Output of a DFT surrogate for real and hypothetical materials (not simulated directly):

A native copper interstitial (Cu_i) in YCu3S3 [P-31m, no. 162] was studied in ML-HSE (remark: further charges may be stable), where its ε(0/-) − E_v equals 2.1 eV.